Crystal & Functional & Interface energy E_int [J/m2] \\
\hline
V3Ir/silicon (001), with segregated La & ML-r2SCAN & 0.64 \\
LaCo5/gallium arsenide (001) & ML-r2SCAN & -0.29 \\
LaPd5/gallium arsenide (001) & ML-r2SCAN & -0.15 \\
V3Ge on c-BN(110) & ML-r2SCAN & 3.35 \\
TiRe/InAlAs2 (001) & ML-r2SCAN & 0.37 \\
TiIr3 on diamond(001) & ML-r2SCAN & 4.08 \\
IrSn2 on Si(110), with segregated Be & ML-r2SCAN & 0.65 \\
Ti3Ga on GaN(10-10) & ML-r2SCAN & -0.88 \\